Formula  Symmetry  Theory  Shear modulus [GPa]
V3Zn3B  Fd-3m  ML-r2SCAN  107
SnGeO3  C2/c  ML-r2SCAN  30.6
TiW2O7  Imm2  ML-r²SCAN+U  101
C5H9Cl5MoBrO2  P2_1  ML-r²SCAN+rVV10  5.5